formula	symmetry	method	phonon free energy at 1000 K [meV/atom]
germanium selenide (GeSe)	P2_1/m, no. 11	ML-r2SCAN+rVV10	-461